Learned estimates of DFT results (not first-principles results)

Within ML-r2SCAN+rVV10, AgTe3Mo2S3 [C2/m] is found to have a vibrational free energy at 200 K of 10.5 meV atom⁻¹.

Within ML-r²SCAN, Sr3Ir4Mn4 [Immm] is found to have a cohesive energy with SOC of 4.32 eV/atom.

Tl2UO2Cl4 [C2/m] (calculated at 300 K) was studied in ML-r²SCAN, where its phonon frequency below which 50% of the heat is carried equals 31.0 cm⁻¹.

OsAl2(001) [I4/mmm] grown on InGaN2(110) [Pmc2_1] [wurtzite (10-10)] was studied in ML-r2SCAN+rVV10 with HSE06 band edges, where its ΔEc (OsAl2 relative to InGaN2) equals 0.78 eV.

Within ML-r2SCANh, HgTi2O5 [P-1] is found to have a mean atomic volume of 12.4 Å³/atom.

Sr3P2 [Ia-3] was studied in ML-r2SCAN+rVV10, where its splitting between the lowest and second-lowest conduction bands equals 0.43 eV.

SrMgCa [I4/mmm] was studied in ML-r²SCAN, where its lightness in the CIE L*a*b* color space equals 86.7.

MgIn2P2 [P6_3/mmc] was studied in ML-r2SCAN+rVV10, where its me*[001] equals 0.210 mₑ.

Sn2O3F2 [P-1] (calculated at 300 K) was studied in ML-r²SCAN, where its lattice heat conductivity equals 7.7 W m⁻¹ K⁻¹.

Within ML-r²SCAN, Mg4MnTa3O8 [R-3m] is found to have an imaginary part of the dielectric function at 633 nm of 3.5.

HfTaTe4 [P-3] was studied in ML-r²SCAN, where its average sound velocity equals 1.83 km/s.

AsSc2O5 [P1] was studied in ML-r2SCAN+rVV10, where its cohesive energy of the solid equals 6.15 eV/atom.

Y2Se2S [C2/m] was studied in ML-r²SCAN, where its IIR of the strongest band equals 503 km/mol.

Ba3TiI2O2F4 [R-3m] was studied in ML-r2SCAN+rVV10, where its m*_DOS,h equals 4.2 mₑ.

beryllium silicon nitride [Pna2_1] was studied in ML-r²SCAN, where its highest shear-mode piezoelectric charge coefficient equals 0.84 pC/N.

P on In's site in InAlP2 [I-42d] was studied in ML-DD-RSH-CAM (remark: further charges may be stable), where its donor ionization energy (0/+1) equals 1.06 eV.

Within ML-r2SCAN+U, CuNiBiO4 [Imma] is found to have a g(EF) of 0.0636 per eV per atom.

Within ML-r2SCAN+U, MgTaCr3O8 [P21] is found to have a largest local moment of 2.44 μ_B.

Within ML-r²SCAN, hexagonal samarium(III) hydride [P-3c1] is found to have a hyperbolic bandwidth of 0.001 eV.

Na2ScAsTe4 [P2/m] was studied in ML-r2SCAN + SOC, where its spin splitting of the valence band equals 0.00 meV.

RaCo(PO4)F [P2_12_12_1] was studied in ML-r2SCAN+U, where its Weiss constant θ equals -12 K.

Rb4P2O7 [C2/m] was studied in ML-r2SCAN shifted to the HSE06 gap, where its Δn at 589 nm equals 0.0098.

Within ML-r²SCAN, Al4SbGe [F-43m] is found to have a density of states at the Fermi level of 0.382 per eV per atom.

Within ML-r2SCAN + SOC, Rb2KCoH6 [Fm-3m] is found to have a spin-splitting parameter α of the conduction band of 0.0000 eV Å.

Within ML-r²SCAN, Mn4CuIr2CSe2 [C2] is found to have a net magnetic moment μ of 0.000 μ_B/atom.

Within ML-r2SCAN+rVV10, AgHg2 [I4/mmm] is found to have a density of states at the Fermi level of 0.280 per eV per atom.

SrTiBiAsO8 [P-1] was studied in ML-GW (G0W0 from r2SCAN), where its estimated min. direct gap (incl. SOC) equals 4.08 eV.

Co(VO)2(PO4)2 [P2_1/c] was studied in ML-r2SCAN+U, where its vibrational free energy at 200 K equals 82.7 meV atom⁻¹.

AgTe10Au [R3m] was studied in ML-r2SCAN+rVV10, where its (ρλ)_max (worst transport axis) equals 45.5 ×10⁻¹⁶ Ω m².

Ta14Nb6V2S [P6_322] was studied in ML-r²SCAN, where its density of states at the Fermi level equals 0.82 per eV per atom.

Y24Bi8Te13P12Se2 [C2/m] was studied in ML-r²SCAN, where its (ρλ)_max (worst transport axis) equals 223 ×10⁻¹⁶ Ω m².

Within ML-r2SCAN shifted to the HSE06 gap, Bi3CuSiSe7 [P3m1] is found to have a threshold energy for direct absorption of 1 per micrometer of 1.47 eV.